## orthorhombic Mg2AgGa3 (Fmmm)
ML-r2SCAN results
plasma frequency: 6.76 eV

## tetragonal V2OAl (P4/mmm)
ML-r2SCAN results
plasma frequency: 2.86 eV